Estimates, from a fitted model

A: lanthanum boride (LaB) has an ML-estimated elastic constant C44 of 19.9 GPa.
A: Nb3P7 has an ML-estimated elastic constant C44 of 132 GPa.
A: KV(HO2)2 has an ML-estimated elastic constant C44 of 12.6 GPa.
A: intermetallic Ni0.88W0.12 has an ML-estimated elastic constant C44 of 168 GPa.